Surrogate-model predictions

ML-estimated r2SCAN+rVV10 gives the Pd (110)/NaF (100) interface (remark: this method failed a lab check: work of separation) an ideal work of separation (W_sep) of 0.47 J/m².